Estimates, from a fitted model

For each compound: ML-estimated band gap E_g [eV]; ML-estimated enthalpy of formation from the elements [eV per atom]
As0.8O5V1.2 [Pmmn] 2.56 -1.94
AuSi2 0.85 -0.03
Cs5Sb2As4PtSe13 1.23 -0.65
KCd(FeO2)3 1.95 -1.68
Al4Zn0.3Cd0.7As4S 2.23 -0.66
Sn0.5Ca0.5Se 1.07 -1.31
CuSbTeO 0.52 -0.61
ZnMoWN2O10 3.18 -1.31
Cu0.399Ag0.021Ga2Se3 1.81 -0.70
S8As4Ga 2.19 -0.30
Ag1.9Tl0.1TeS3 [Cc, no. 9] 1.65 -0.10
ZnAsS3 [C2/m] 2.41 -0.43
SnCu2GeSe4 1.22 -0.32
Ag0.1032Cu1.6168Zn1.16Sn0.99Se4 1.02 -0.50
Cs2Se 3.26 -1.32
Hf0.3Ta0.5N0.7O1.5 2.64 -2.44